Calculated results with some random noise added

{"compound": "monoclinic HfO2", "space_group": "P21/c", "system": "Ba on Hf's site next to F on O's site", "method": "approximate hybrid DFT (HSE06)", "remark": "the host may rearrange around Ba_Hf(0)", "binding energy E_b (isolated defects minus complex) for neutral pair from neutral constituents [eV]": 5.18}
{"compound": "SiC", "space_group": "F-43m", "system": "Pt migration by the interstitial mechanism, 3C, charge 0", "method": "approximate DFT (r2SCAN)", "3D migration energy barrier E_m [eV]": 2.06}